amorphous Si85Ti15 oxynitride with 38% N | an ML model of a learned potential | mass density (ρ) 2.75 g/cm³
amorphous Ta<sub>0.72</sub>La<sub>0.18</sub>Y<sub>0.1</sub>O<sub>2.22</sub> | an ML model of a learned potential | mass density (ρ) 6.09 g/cm³
amorphous Ge<sub>0.35</sub>Si<sub>0.13</sub>Sb<sub>0.07</sub>Te<sub>0.19</sub>S<sub>0.26</sub> | an ML model of a learned potential | mass density (ρ) 3.95 g/cm³
amorphous Ta68Si29Y3 oxide | an ML model of a learned potential | mass density (ρ) 5.37 g/cm³
amorphous Al<sub>0.26</sub>As<sub>0.2</sub>Sb<sub>0.15</sub>Te<sub>0.23</sub>Se<sub>0.16</sub> | an ML model of a learned potential | mass density (ρ) 4.76 g/cm³
amorphous Sb65Mg30Ti5 oxynitride with 7% N | an ML model of a learned potential | mass density (ρ) 4.57 g/cm³
amorphous Ge<sub>0.13</sub>As<sub>0.14</sub>Se<sub>0.46</sub>S<sub>0.27</sub> | an ML model of a learned potential | mass density (ρ) 3.50 g/cm³
amorphous Si<sub>0.81</sub>Al<sub>0.19</sub>O<sub>1.905</sub> | an ML model of a learned potential | mass density (ρ) 2.25 g/cm³
amorphous Si<sub>0.38</sub>Y<sub>0.32</sub>Sc<sub>0.3</sub>O<sub>1.69</sub> | an ML model of a learned potential | mass density (ρ) 3.78 g/cm³
amorphous Ge<sub>0.28</sub>As<sub>0.36</sub>Te<sub>0.12</sub>Se<sub>0.24</sub> | an ML model of a learned potential | mass density (ρ) 4.72 g/cm³
amorphous As<sub>0.47</sub>Se<sub>0.34</sub>S<sub>0.19</sub> | an ML model of a learned potential | mass density (ρ) 3.88 g/cm³
amorphous SiLaO<sub>x</sub>N<sub>y</sub> (Si:La = 56:44, O:N = 60:40) | an ML model of a learned potential | mass density (ρ) 4.67 g/cm³
amorphous Ta42Si36Mg14Ti8 oxide | an ML model of a learned potential | mass density (ρ) 4.68 g/cm³
amorphous Ga<sub>0.16</sub>Ge<sub>0.38</sub>Te<sub>0.24</sub>Se<sub>0.22</sub> | an ML model of a learned potential | mass density (ρ) 5.00 g/cm³
amorphous Al<sub>0.08</sub>Si<sub>0.13</sub>Se<sub>0.52</sub>S<sub>0.27</sub> | an ML model of a learned potential | mass density (ρ) 3.07 g/cm³
amorphous Si<sub>0.19</sub>As<sub>0.19</sub>Sb<sub>0.28</sub>S<sub>0.34</sub> | an ML model of a learned potential | mass density (ρ) 3.65 g/cm³